Approximate values from a learned model for real and hypothetical materials:

tetragonal ZrCuSiAs (001) in P4/nmm
functional: ML-r2SCAN+rVV10
surface energy: 1.71 J/m2

tetragonal Rb2Ti2O5 (001) in P4/nmm, from the bulk band edges
functional: ML-r²SCAN
ionization potential: 3.72 eV